Compound	Method	Remark	Electron Schottky barrier [eV]
ReO3/AlP(110) contact	ML-r²SCAN with HSE06 band edges	this method failed a lab check	1.27
ErAu/AlAs(001) contact	ML-r²SCAN with HSE06 band edges	this method failed a lab check; 4f levels left out	0.45
ZrNi on 3C-SiC(110)	ML-r²SCAN with HSE06 band edges	this method failed a lab check	0.56
TaPd2/Ge(111) contact	ML-r²SCAN with HSE06 band edges	this method failed a lab check	0.62
Be5Au/Ge(111) contact	ML-r²SCAN with HSE06 band edges	this method failed a lab check	0.69
CoSi2 on c-BN(001)	ML-r²SCAN with HSE06 band edges	this method failed a lab check	3.12
RhPb2/SiGe(110) contact	ML-r²SCAN with HSE06 band edges	this method failed a lab check	0.76
TaAl3/c-BN(001) contact	ML-r²SCAN with HSE06 band edges	this method failed a lab check	2.99
RhGa/3C-SiC(001) contact	ML-r²SCAN with HSE06 band edges	this method failed a lab check	0.84
Co2B on AlGaSb2(001)	ML-r²SCAN with HSE06 band edges	this method failed a lab check	0.50
YGa2/GaN(000-1) contact	ML-r²SCAN with HSE06 band edges	this method failed a lab check	0.57
V3Sn/Ge(111) contact	ML-r²SCAN with HSE06 band edges	this method failed a lab check	0.56
PtPb4/InAlAs2(001) contact	ML-r²SCAN with HSE06 band edges	this method failed a lab check	0.72
NbAu2 on CdTe(001)	ML-r²SCAN with HSE06 band edges	this method failed a lab check	0.48
Ti3Ga/AlP(001) contact	ML-r²SCAN with HSE06 band edges	this method failed a lab check	0.47
NiP3/AlAs(001) contact	ML-r²SCAN with HSE06 band edges	this method failed a lab check	0.84
Pt2Si/4H-SiC(000-1) contact	ML-r²SCAN with HSE06 band edges	this method failed a lab check	1.18
Mg2Au/AlGaN2(0001) contact	ML-r²SCAN with HSE06 band edges	this method failed a lab check	1.69
TiZn3 on Ge(001)	ML-r²SCAN with HSE06 band edges	this method failed a lab check	0.45
Sc5Sn3/InAs(001) contact	ML-r²SCAN with HSE06 band edges	this method failed a lab check	-0.55
Ta2B/β-Ga2O3(100) contact	ML-r²SCAN with HSE06 band edges	this method failed a lab check	0.25
HfGa2 on 6H-SiC(000-1)	ML-r²SCAN with HSE06 band edges	this method failed a lab check	1.26
YGa6 on AlGaN2(000-1)	ML-r²SCAN with HSE06 band edges	this method failed a lab check	1.82
YPt2/AlSb(001) contact	ML-r²SCAN with HSE06 band edges	this method failed a lab check	0.80
CuSe2 on α-Ga2O3(11-20)	ML-r²SCAN with HSE06 band edges	this method failed a lab check	1.50
TaV2/Ge(111) contact	ML-r²SCAN with HSE06 band edges	this method failed a lab check	0.55
PdTe2/Ge(110) contact	ML-r²SCAN with HSE06 band edges	this method failed a lab check	0.57
TiPt3/3C-SiC(001) contact	ML-r²SCAN with HSE06 band edges	this method failed a lab check	0.70
Ta2Co/InP(001) contact	ML-r²SCAN with HSE06 band edges	this method failed a lab check	0.41
Ta2AlC/Si(001) contact, with In segregated at the interface	ML-r²SCAN with HSE06 band edges	this method failed a lab check	0.34
SnP3/H-terminated diamond(110) contact	ML-r²SCAN with HSE06 band edges	this method failed a lab check	4.91
AuPb2/Si(001) contact, with Se segregated at the interface	ML-r²SCAN with HSE06 band edges	this method failed a lab check	0.52